Calculated results with some random noise added

1. wurtzite AlN, interstitial H next to interstitial H: approximate HSE06 distance of the +2/0 level below the conduction band 3.49 eV